Estimates, from a fitted model

For each compound: ML-estimated average atomic volume [Å³]; ML-estimated thermal conductivity κ [W/(cm K)]
SbSO6 = 12.92, 0.072
Co4B3H9C2Br0.12Cl1.88 = 10.15, 0.053
NaMgP = 21.4, 0.0454
Hg2SbH7C5Br4 [#14] = 17.74, 0.0103
ZnGa0.46Al1.54O4 = 9.65, 0.084
BSi5ReH4O6F2 [P21/c] = 14.02, 0.0290
ZrTlKS3 = 26.2, 0.0086
Cu3Ga4O12Y = 9.70, 0.0454
W2CuPrO8 = 13.35, 0.0177
Ba2Sb3BiO11 = 14.91, 0.0185
H3GaN2 = 9.88, 0.100
Li6H17Br2O11Cl3 = 11.16, 0.0136
Zn4As3C3N3O13 = 14.01, 0.0153
NiNbTm = 18.42, 0.107
Cl3K3O3S = 22.6, 0.0078
AuNdBaTe3 = 32.1, 0.0080
RbS4F2 [#140] = 23.0, 0.0102
BaBrF6 = 16.03, 0.0085
CrNa5P2S8F2 = 20.4, 0.0093
Al4ZnO7 = 10.36, 0.080
Ag2CrZnI7 = 34.4, 0.00387
BrSe5Au5 = 24.3, 0.0064
MoW3Zr2O13 = 12.42, 0.0468
TbH4WC6BrO6 [#19] = 14.02, 0.0206